Surrogate-model predictions

estimated r2SCAN+rVV10 gives I4/mcm W5Si3(110) on P63/mmc La(0001) an interface separation energy of 3.01 J/m².